Learned estimates of DFT results for possibly hypothetical materials:

When cubic lanthanum oxide (110) with a tetragonal tribarium silicate (001) overlayer is calculated with ML-r²SCAN+rVV10 (remark: this method failed a lab check), the ideal work of separation is 1.29 J/m2.
When monoclinic arsenic telluride (001) with a cubic thorium mononitride (100) overlayer is calculated with ML-r²SCAN+rVV10 (remark: this method failed a lab check), the ideal work of separation is 2.04 J/m2.
We ran ML-r²SCAN+rVV10 on tetragonal silver aluminum sulfide (103) with a tetragonal zinc thiogallate (100) overlayer (remark: this method failed a lab check) and found that its ideal work of separation is 1.25 J/m2.
We ran ML-r²SCAN+rVV10 on Pnnm Ti2Se(100) on Cmce Ba2PdF6(100) (remark: this method failed a lab check) and found that its ideal work of separation is 2.33 J/m2.
We ran ML-r²SCAN+rVV10 on orthorhombic silver metagermanate (011) with a rock-salt thulium nitride (100) overlayer (remark: this method failed a lab check) and found that its ideal work of separation is 1.79 J/m2.
When cubic gallium phosphide (110) with a face-centered cubic silver(111) overlayer is calculated with ML-r²SCAN+rVV10 (remark: this method failed a lab check), the ideal work of separation is 1.19 J/m2.
We ran ML-r²SCAN+rVV10 on monoclinic arsenic telluride (201) with an orthorhombic strontium pyrotantalate (010) overlayer (remark: this method failed a lab check) and found that its ideal work of separation is 0.33 J/m2.
When cubic ZrRu(111) with a MAX-phase Ti₂AlN(0001) overlayer is calculated with ML-r²SCAN+rVV10 (remark: this method failed a lab check), the ideal work of separation is 4.70 J/m2.